Task: estimate the ML-r²SCAN result for rhombohedral In3KCs2Cl12 (R-3m, No. 166).
Answer: average electron effective mass 0.57 m_e